ML estimates for possibly hypothetical materials (not simulated directly):

Calculations on Ag3Cr4HfSe9 (Pmm2) with ML-r2SCAN yield a Drude plasma energy ħΩ_p of 1.22 eV.
With ML-r2SCAN, we obtain for InO3Pr (R3c) a r2SCAN-calculated ε_inf of 4.42.
With ML-HSE06, we obtain for ClMnS2Sb (P-1) a predicted E_gap of 2.39 eV.
Calculations on the In0.375Ga0.625As/In0.375Al0.5625Ga0.0625As interface grown on ZnSe(110) with ML-HSE06+SOC (remark: this method failed a lab check) yield a band offset VBM(In0.375Ga0.625As) − VBM(In0.375Al0.5625Ga0.0625As) of 0.30 eV.
Calculations on the β-Al1.25Ga0.75O3/β-Al0.25In0.25Ga1.5O3 interface grown on β-Al0.25In0.25Ga1.5O3(010) with an ML model of a dielectric-dependent hybrid+SOC (remark: this method failed a lab check) yield a band offset CBM(β-Al0.25In0.25Ga1.5O3) − CBM(β-Al1.25Ga0.75O3) of -1.24 eV.
With ML-r²SCAN, quasi-harmonic to first order, we obtain for Cs13Pr8SnGe8O32F9 (Cm) an average linear CTE at 300 K (r2SCAN) of 11.8 ppm/K.
With ML-r²SCAN+D3, we obtain for a-S66Ge24Si10 (remark: a learned potential made the glass) a formation energy per atom of -0.37 eV per atom.
With ML-r²SCAN+rVV10, we obtain for amorphous Ti54Mo20Al19Zr7 oxynitride with 44% N (remark: a learned potential made the glass) a formation energy per atom of -2.31 eV per atom.
Calculations on an isolated Ru solute atom in Ag with ML-r2SCAN yield a solution enthalpy referenced to the pure solute element of 2.03 eV.
With ML-r²SCAN+rVV10, we obtain for a-Te50S27Ge23 (remark: a learned potential made the glass) a Young's modulus E of 18.4 GPa.
With ML-r²SCAN+U, we obtain for Ca2MoNiO6 (R32) a static dielectric constant ε0 of 24.9.
Calculations on Ti5Pd2 (I4/mmm) with ML-r2SCAN yield a formation energy of -0.35 eV per atom.